Surrogate-model predictions

According to ML-predicted HSE06, a complex of As on the Sr site and Ge on the Ti site in tetragonal SrTiO3 (I4/mcm) (remark: shallow levels aren't counted) has a -1/-3 thermodynamic level below the CBM of 0.01 eV. According to surrogate HSE06, the Cd_B-P_N pair in zinc-blende BN (remark: shallow levels aren't counted) has a E_C − ε(0/-1) of 3.39 eV. According to ML-HSE06, the Ge_Si-O_C pair in 3C-SiC (remark: shallow levels aren't counted) has a transition level below conduction band (+1/0) of 0.08 eV. According to ML-predicted HSE06, Mn on Si's site next to Se on Si's site in diamond cubic Si (Fd-3m) (remark: shallow levels aren't counted) has a +2/+1 level below the conduction band minimum of 1.13 eV. According to ML-predicted HSE06, the nearest-neighbour configuration of one N atom in an interstitial position and a single O vacancy in beta-Ga2O3 (C2/m) (remark: shallow levels aren't counted) has a ε(+3/+1) measured down from the conduction band edge of 3.02 eV. At the ML-estimated HSE06 level, substitutional N on the Al site as a nearest neighbour of a single K interstitial in 2H-AlN (remark: shallow levels aren't counted) shows a E_C − ε(-1/-2) of 1.59 eV. At the estimated HSE06 level, carbon in place of one gallium atom paired with a potassium atom occupying a gallium site in wurtzite GaN (remark: shallow levels aren't counted) shows a depth of the +2/+1 level below the CBM of 3.01 eV. According to ML-predicted HSE06, a H_i interstitial beside interstitial copper in quartz (SiO2) (P3221) (remark: shallow levels aren't counted) has a transition level below conduction band (+2/0) of 4.36 eV. According to ML-estimated HSE06, the nearest-neighbour configuration of the C_S substitutional defect and Re substituting for Zn in zinc-blende ZnS (remark: shallow levels aren't counted) has a distance of the +1/0 level below the conduction band of 2.56 eV. At the estimated HSE06 hybrid DFT level, N on O's site next to interstitial vanadium (V, which isn't a vacancy) in HfO2 (Pca21) (remark: shallow levels aren't counted) shows a transition level below conduction band (-1/-2) of 1 eV. According to surrogate HSE06, potassium substituting for hafnium next to a missing hafnium atom in HfZrO4 (Pc) (an ordered alloy) (remark: shallow levels aren't counted) has a charge transition level (0/-1) below the conduction band minimum of 4.4 eV. According to ML-predicted HSE06, one Ta atom in place of a host In atom immediately neighbouring N at a site normally held by O in bixbyite In2O3 (Ia-3) (remark: shallow levels aren't counted) has a charge transition level (+5/+3) below the conduction band minimum of 1.95 eV. At the ML-predicted HSE06 level, interstitial Fe with one C atom in an interstitial position as its nearest neighbour in diamond (remark: shallow levels aren't counted) shows a charge transition level (0/-1) below the conduction band minimum of 1.22 eV. At the ML-HSE06 level, Hf substituting for Ge next to B occupying one Ge site in rutile GeO2 (remark: shallow levels aren't counted) shows an energy of the 0/-1 transition below the conduction band bottom of 3.05 eV. According to ML-predicted HSE06, substitutional nickel on the lanthanum sublattice next to yttrium in place of one lanthanum atom in hexagonal La2O3 (remark: shallow levels aren't counted) has a charge transition level (+2/+1) below the conduction band minimum of 4.73 eV. At the ML-HSE06 level, Zn substituting for Y paired with interstitial Cl in bixbyite Y2O3 (remark: shallow levels aren't counted) shows a depth of the -1/-2 level below the CBM of 2.55 eV.